ML estimates for real and hypothetical materials (not simulated directly)

* Ca8Ge8IrPt7 (F222): ML-r2SCAN meta-GGA mean interband ε2 from 800 to 2500 nm 28.7
* Y4WPd3 (Pmm2): ML-r2SCAN meta-GGA mean interband ε2 from 800 to 2500 nm 35.8